Surrogate-model predictions

Compound	Functional	W_sep [J m⁻²]
I4/mcm Ta5Si3(101) deposited on Cmcm Hf3AlN(001)	ML-r²SCAN+rVV10	4.25
Pm-3n V3Si(100) deposited on C2/m TiO(20-1)	ML-r²SCAN+rVV10	2.79